Estimates from a network trained on simulations for real and hypothetical materials.

According to ML-r2SCAN, Li4YMg4Bi3F24 (P-1) has a real part of the refractive index of 1.548.